Estimated by a model fitted to DFT

Within ML-estimated HSE06, As at a site normally held by O immediately neighbouring Mo at a site normally held by In in bixbyite In2O3 is found to have a binding energy with pair and constituents neutral of 1.96 eV.
Within ML-predicted HSE06, selenium on the silicon site next to interstitial fluorine in diamond cubic Si is found to have a binding energy (Fermi level at the conduction band's bottom) of 0.84 eV.
Substitutional La on the Al sublattice diffusing with a Al vacancy, q = -3 in AlAs in F-43m (zinc-blende) was studied in ML-estimated r2SCAN, where its hopping barrier for long-range diffusion equals 2.34 eV.
Within estimated HSE06, a Si_Ce substitution paired with an iron interstitial in ceria (CeO2) in Fm-3m (remark: shallow levels aren't counted) is found to have a transition level above valence band (+3/+2) of 1.59 eV.
Within estimated HSE06, Fe on Mg's site next to interstitial H in rock-salt MgO (remark: shallow levels aren't counted) is found to have a +3/+2 ionization level above the VBM of 0.08 eV.
Within ML-predicted HSE06, the Ni interstitial adjacent to the Be interstitial in C in Fd-3m (remark: shallow levels aren't counted) is found to have a 0/-1 level below the conduction band minimum of 0.57 eV.
Within ML-estimated HSE06, interstitial Fe next to interstitial Ni in monoclinic ZrO2 (remark: shallow levels aren't counted) is found to have a +1/0 thermodynamic level (from VBM) of 3.63 eV.
A nearest-neighbor pair of substitutional magnesium on the gallium sublattice and fluorine in place of one arsenic atom in zinc-blende GaAs in F-43m was studied in ML-estimated HSE06 (remark: shallow levels aren't counted), where its CBM-referenced depth of ε(0/-1) equals 0.39 eV.